# Properties predicted by machine learning for materials that may not exist

formula	space group	functional	remark	result
InxGa1−xP (x = 0.1875)/GaAs heterojunction, coherently strained to (001)-oriented GaAs0.625P0.375	-	ML-HSE06+SOC	this method failed a lab check	conduction band offset (GaAs relative to In0.1875Ga0.8125P) -0.18 eV
In4RbK5Cl14	P1	ML-r2SCAN+rVV10	-	effective mass of electrons 1.49 m₀